{"formula": "Al0.8125Ga0.1875As0.625Sb0.375/In0.375Ga0.625As0.5625Sb0.4375 on InP(001)", "xc": "ML-HSE06+SOC", "remark": "this method failed a lab check", "hole barrier from the first layer into the second [eV]": -0.50}